Estimates from a network trained on simulations for known or invented materials.

[ML-r²SCAN] SrCa2Hf9Zr3Ga10 (space group Pm): elastic constant (C13) = 45 GPa
[ML-r²SCAN] ThPdIr (space group P6̄2m): Poisson ratio = 0.380
[ML-r²SCAN] Ba₃Mg₁₀S₃O₂₄ (space group P1): reflectance below the gap = 0.0633
[ML-r²SCAN] Ba₅Mg₂ScGa₄Ni₆ (space group P4/nmm): Young's modulus = 34.9 GPa
[ML-r²SCAN] YLaMg4 (space group F-43m): reflectance (650 nm) = 60.7 %
[ML-r²SCAN] YNi2Sn (space group Im-3): states at Fermi level with spin-orbit coupling = 0.635 per eV per atom
[ML-r²SCAN] GdIn3(BO3)4 (space group C2/c): predicted least direct gap slope with log volume = -7.85 eV
[ML-r2SCAN+rVV10] PuBi (plutonium bismuthide) (space group R3̄): largest spin moment within a sphere = 5.15 μB
[ML-r²SCAN] NaPt₃AgB (space group P6/mmm) (remark: probably metallic, and in good metals electrons carry most of the heat): minimum lattice thermal conductivity = 0.699 W/(m K)
[ML-r²SCAN] LaBrMg₆ (space group R3̄m): volume = 25.7 Å³ per atom
[ML-HSE] La2Nd18CoBi3O36 (space group R-3) (remark: 4f levels left out): predicted least direct gap = 3.43 eV
[ML-r²SCAN] Ca₃AlGe₃ (space group Imm2): Poisson ratio = 0.221
[ML-r²SCAN] VPd₈Mo₂ (space group C2/m): cohesive energy = 4.61 eV/atom
[ML-r²SCAN] PoF₄ (polonium(IV) fluoride) (space group Fdd2): transverse sound speed = 1.69 km/s
[ML-r2SCAN with HSE06 band edges] ZnV2O6 (space group Pbcn), V vacancy (remark: further charges may be stable): transition level below conduction band (0/-1) = 1.54 eV
[ML-r²SCAN] BaPd₂Si₂ (space group Cmcm), neutral Ba vacancy defect, Ba-rich regime: change of net moment = 0.00 μB